formula	method	remark	density [g/cm³]
non-crystalline Se96Si4	ML-r2SCAN+rVV10	a learned potential made the glass	4.08
amorphous Zr57La23Mo20 oxynitride with 14% N	ML-r2SCAN+rVV10	a learned potential made the glass	5.74
a-Ta6Ti56W38	ML-r²SCAN	a learned potential made the glass	10.65
a-La27Ta15W58	ML-r²SCAN	a learned potential made the glass	12.79
non-crystalline As14Ge16Se70	ML-r2SCAN+rVV10	a learned potential made the glass	4.21
non-crystalline Al0.75Zr0.15W0.1O1.725	ML-r2SCAN+rVV10	a learned potential made the glass	4.20
non-crystalline Hf0.73Al0.2La0.07OxNy (N/(N+O) = 0.51)	ML-r2SCAN+rVV10	a learned potential made the glass	8.68
non-crystalline Zn0.63Mg0.24Sn0.13O1.13	ML-r2SCAN+rVV10	a learned potential made the glass	5.23
non-crystalline Al0.43Hf0.39Si0.18OxNy (N/(N+O) = 0.5)	ML-r2SCAN+rVV10	a learned potential made the glass	6.21
non-crystalline Zn0.34Ga0.34In0.17Sn0.15O1.405	ML-r2SCAN+rVV10	a learned potential made the glass	5.92
non-crystalline As16Ge47S4Te33	ML-r2SCAN+rVV10	a learned potential made the glass	5.26
non-crystalline Si0.62Y0.38OxNy (N/(N+O) = 0.48)	ML-r2SCAN+rVV10	a learned potential made the glass	3.87
amorphous Ge36Sb22Se33Fe9	ML-r2SCAN+rVV10	a learned potential made the glass	5.25
amorphous Fe52Si48 oxynitride with 51% N	ML-r2SCAN+rVV10	a learned potential made the glass	3.93
amorphous Ge48Se22Hf30	ML-r2SCAN+rVV10	a learned potential made the glass	8.40
non-crystalline Pb0.56Y0.26La0.14Hf0.04O1.24	ML-r2SCAN+rVV10	a learned potential made the glass	7.27
non-crystalline Hf0.43Al0.33Nb0.18Lu0.06OxNy (N/(N+O) = 0.34)	ML-r2SCAN+rVV10	a learned potential made the glass	7.21
non-crystalline B0.61Si0.39OxNy (N/(N+O) = 0.39)	ML-r2SCAN+rVV10	a learned potential made the glass	2.15
non-crystalline Ta0.92Ga0.04Zr0.04O2.44	ML-r2SCAN+rVV10	a learned potential made the glass	7.33
amorphous Ta46Ti40Si7Ge7 oxide	ML-r2SCAN+rVV10	a learned potential made the glass	5.73
non-crystalline Ge0.74Ba0.26O1.74	ML-r2SCAN+rVV10	a learned potential made the glass	4.56
non-crystalline Hf0.65Ca0.19Si0.16O1.81	ML-r2SCAN+rVV10	a learned potential made the glass	7.18
non-crystalline Ba0.88Zr0.06In0.04Zn0.02O1.08	ML-r2SCAN+rVV10	a learned potential made the glass	5.51
amorphous Ge9Si7Nb70Se14	ML-r2SCAN+rVV10	a learned potential made the glass	7.55
a-Fe72Hf11P11W6	ML-r²SCAN	a learned potential made the glass	9.43
non-crystalline In32Se41Te27	ML-r2SCAN+rVV10	a learned potential made the glass	5.54
amorphous Hf34Ta32Bi23Zr11 oxide	ML-r2SCAN+rVV10	a learned potential made the glass	8.36
amorphous Mo30B54Ir10W6	ML-r²SCAN	a learned potential made the glass	10.28
amorphous Al75Hf25 oxynitride with 23% N	ML-r2SCAN+rVV10	a learned potential made the glass	5.21
non-crystalline Ni42P10Si48	ML-r²SCAN	a learned potential made the glass	5.27
non-crystalline As39Ge36In6Se19	ML-r2SCAN+rVV10	a learned potential made the glass	5.08
amorphous Si68Al19Zr13 oxynitride with 32% N	ML-r2SCAN+rVV10	a learned potential made the glass	3.10